Please note that all values here are machine-learned estimates of the indicated method's results, not actual calculations or measurements. Some random noise has been added.

The surrogate r2SCAN number for the relaxed separation work of δ-MoN-type MoN(10-11) coated with Rh(001), with Cl at 3/4 monolayer coverage at the boundary (remark: not checked against measurements) is 0.9 J/m².
Method: surrogate HSE06; property: overall binding energy; structure: a complex of one vacancy and three Mg and one C on adjoining lattice sites in silicon (remark: all defects neutral); value: 4.28 eV.
For reference, the surrogate r2SCAN segregation energy per atom (most stable interface position minus a position inside the semiconductor) for an interstitial vanadium atom at the junction of Nb2AlC and Ge(110) (remark: an idealized interface) is -2.91 eV.
For the La(111)/MnP-type PdSi(011) interface with 6.0e14 Si atoms per square centimetre (remark: this method has passed no lab check, and failed one on pairs that react), the surrogate r2SCAN+rVV10 relaxed work of separation (impurity left on the energetically preferred surface) is 2.4 J/m2.
We report the surrogate HSE06 defect-defect binding energy for interstitial C immediately neighbouring the Na_Si substitutional defect in Si (remark: all defects neutral) as 3.3 eV.
The predicted interstitial detachment energy (cost of moving the added interstitial far from the cluster, all species neutral) for a monovacancy with two P substituted in its first shell in Ge (Fd-3m) with a single Pd interstitial attached, using surrogate HSE06, is 3.2 eV.
